crystal & symmetry & system & method & remark & result \\
\hline
Rh & Fm-3m & dilute Ge solute & ML-DFT (r2SCAN) & - & heat of solution from its element -0.80 eV \\
interface between Pd(111) and 4H-structured SiC(11−20) & - & - & ML-r2SCAN+rVV10 with HSE06 band edges & - & electron barrier 1.77 eV \\
amorphous Hf96Ge2Ti2 oxide & - & - & ML-DFT (r2SCAN) & a learned potential made the glass & static dielectric constant 19.2 \\
amorphous Nb67Si13Sr11Hf9 oxide & - & - & ML-r2SCAN with HSE06's shift & a learned potential made the glass; this method failed a lab check & estimated Tauc gap 4.33 eV \\
Zr4C2GeP & P-6m2 & neutral Ge vacancy, Ge-rich & ML-DFT (r2SCAN) & - & defect formation energy 1.82 eV \\
junction between GaP0.25As0.75 and Al0.625In0.375P on GaAs(001) & - & - & ML-HSE06+SOC & this method failed a lab check & hole barrier from the first layer into the second 0.73 eV \\
Zr3NbFe4B8 (zirconium niobium iron boride) & Pm, #6 & - & ML-DFT (r2SCAN) & - & bulk modulus 216 GPa \\
K6RbTl2Ni3F18 & P-1, #2 & - & ML-hybrid DFT (HSE06) & - & estimated band gap 1.58 eV \\